Surrogate-model predictions

With estimated r²SCAN+rVV10, we obtain for silver(100) (Fm3̄m) grown on discandium carbide (101̄0) (P3̄m1) a work of separation per unit area of 1.7 J/m2.
Calculations on LaRh₂(111) (Fd3̄m) grown on zirconium triselenide (001) (P2₁/m) with estimated r²SCAN+rVV10 (remark: this method failed a lab check: work of separation) yield a work of separation per unit area of 1.9 J/m2.
Calculations on tantalum monoboride (111) (Cmcm) grown on RbSmO₂(101̄1) (R3̄m) with estimated r²SCAN+rVV10 (remark: this method failed a lab check: work of separation) yield a work of separation per unit area of 0.7 J/m2.
Calculations on Pm-3m ThRh3(100) on Pnma SrHfO3(101) with estimated r²SCAN+rVV10 (remark: this method failed a lab check: work of separation) yield a work of separation per unit area of 2.4 J/m2.
With estimated r²SCAN+rVV10, we obtain for BiGaO₃(010) (Pcca) grown on iridium trifluoride (011̄2) (R3̄c) a work of separation per unit area of 0.8 J/m2.
With estimated r²SCAN+rVV10, we obtain for Fm-3m Th(100) on P4/mmm MnPt(101) a work of separation per unit area of 3.1 J/m2.
Calculations on PtIn₂(111) (Fm3̄m) grown on SrAg₅(0001) (P6/mmm) with estimated r²SCAN+rVV10 yield a work of separation per unit area of 1.6 J/m2.
Calculations on tantalum diboride (0001) (P6/mmm) grown on silicon(100) (Fd3̄m) with estimated r²SCAN+rVV10 (remark: this method failed a lab check: work of separation) yield a work of separation per unit area of 3.9 J/m2.
With estimated r²SCAN+rVV10, we obtain for scandium monotelluride (101̄0) (P6₃/mmc) grown on Ge₂As₂Te₅(0001) (P3̄m1) (remark: this method failed a lab check: work of separation) a work of separation per unit area of 0.4 J/m2.
With estimated r²SCAN+rVV10, we obtain for molybdenum mononitride (101̄1) (P6₃mc) grown on dimolybdenum boride (101) (I4/mcm) a work of separation per unit area of 4.9 J/m2.
With estimated r²SCAN+rVV10, we obtain for Gd₂BiO₂(101) (I4/mmm) grown on palladium(110) (Fm3̄m) a work of separation per unit area of 2.5 J/m2.
With estimated r²SCAN+rVV10, we obtain for titanium diboride (0001) (P6/mmm) grown on BaAg₅(0001) (P6/mmm) a work of separation per unit area of 3.3 J/m2.